Machine-learning estimates for possibly hypothetical materials.

## Ni3Si deposited on AlGaN2(000-1)
ML-r2SCAN with HSE06 band edges results
remark: this method failed a lab check
E_c − E_F at the interface: 1.75 eV

## trigonal Ho2O2Se(0001)/cubic Ge(110) junction
ML-r2SCAN+rVV10 with HSE06 band edges results
remark: 4f levels left out
barrier height for holes going from Ho2O2Se to Ge: -1.38 eV

## rhombohedral GaIn3Zr15Hf5Sb12 [R-3m]
ML-r2SCAN meta-GGA results
predicted band gap: 0.00 eV

## NaAtF2 [P21/m]
ML-r2SCAN+rVV10 results
hole effective mass m_h*: 1.27 m0

## orthorhombic Nb5Sn6Sb [Immm]
ML-r2SCAN meta-GGA results
Drude plasma energy ħΩ_p: 2.52 eV

## molybdenum disilicide-type WSi2(110)/Ni(111) interface
ML-r2SCAN+rVV10 results
remark: this method failed a lab check
work of separation: 4.63 J/m^2

## a-Si23.3Y9.7La5.8O43.4N17.7
an ML model of a learned potential results
mass density ρ_m: 4.03 g/cc

## orthorhombic Al4InSb5 [Imm2], Pm(In) center
ML-HSE06 hybrid DFT results
remark: further charges may be stable; 4f levels left out
(0/-) defect level above the top of the valence band: 1.55 eV